Estimated by a model fitted to DFT

{"compound": "alpha-quartz SiO₂", "space_group": "P3₂21", "system": "complex of yttrium at the silicon position and hafnium at the silicon position", "method": "ML-predicted HSE06 hybrid DFT", "binding energy Eb (Hf_Si× + Y_Si× → (Hf_Si–Y_Si)×, positive if bound) [eV]": 0.43}
{"compound": "2H-WSe2", "space_group": "P63/mmc", "system": "Cd on W's site next to interstitial Li", "method": "ML-HSE06 hybrid DFT", "binding energy Eb (Cd_W′ + Liᵢ• → (Cd_W–Liᵢ)×, positive if bound) [eV]": 0.59}